Surrogate-model predictions

1. cubic NbC(100)/orthorhombic Mo2C(111) interface: surrogate r²SCAN+rVV10 ideal work of separation (W_sep) 2.97 J/m2
2. tetragonal Co2B(211)/orthorhombic NbB(010) interface: surrogate r²SCAN+rVV10 ideal work of separation (W_sep) 5.1 J/m2
3. P-3m1 TiTe2(0001) on P63/mmc WS2(0001): surrogate r²SCAN+rVV10 (remark: this method failed a lab check: work of separation) ideal work of separation (W_sep) 0.27 J/m2
4. M-LiTa3O8(010)/hexagonal ZnO(10-10) interface: surrogate r²SCAN+rVV10 ideal work of separation (W_sep) 1.73 J/m2
5. P6/mmm MgB2(10-11) on P-4m2 CdZnTe2(100) [zincblende (110)]: surrogate r²SCAN+rVV10 (remark: this method failed a lab check: work of separation) ideal work of separation (W_sep) 0.88 J/m2
6. tetragonal Zr3Te(100)/sulvanite-type Cu3VSe4(100) interface: surrogate r²SCAN+rVV10 (remark: this method failed a lab check: work of separation) ideal work of separation (W_sep) 1.87 J/m2
7. orthorhombic Co2Si(101)/orthorhombic TlI(111) interface: surrogate r²SCAN+rVV10 (remark: this method failed a lab check: work of separation) ideal work of separation (W_sep) 1.16 J/m2
8. L21 Co2MnAl(111)/hexagonal NbAu2(10-10) interface: surrogate r²SCAN+rVV10 ideal work of separation (W_sep) 4.69 J/m2
9. Al(001) on top of X2 oxyorthosilicate-structured Y2SiO5(001): surrogate r²SCAN+rVV10 (remark: this method failed a lab check: a work of adhesion's change between two substrates) separation work 0.91 J/m2
10. pyrite-type PdAs2(110)/hexagonal Cd(0001) interface: surrogate r²SCAN+rVV10 ideal work of separation (W_sep) 1.11 J/m2
11. trigonal Ti2O(0001)/tetragonal CuBSe2(101) interface: surrogate r²SCAN+rVV10 (remark: this method failed a lab check: work of separation) ideal work of separation (W_sep) 2.96 J/m2
12. cubic LaPd3(111)/α-Pt2Si(101) interface: surrogate r²SCAN+rVV10 ideal work of separation (W_sep) 2.74 J/m2
13. Pm-3m Ti3InN(100) on Fm-3m Al(111): surrogate r²SCAN+rVV10 ideal work of separation (W_sep) 2.73 J/m2
14. fcc Pd(110)/cubic Ti2C(110) interface: surrogate r²SCAN+rVV10 ideal work of separation (W_sep) 5.65 J/m2
15. Cmcm CaAg(001) on P4/nmm BiOBr(001): surrogate r²SCAN+rVV10 (remark: this method failed a lab check: work of separation) ideal work of separation (W_sep) 0.7 J/m2
16. cubic MgAl2O4(110)/orthorhombic LaInO3(001) interface: surrogate r²SCAN+rVV10 ideal work of separation (W_sep) 2.53 J/m2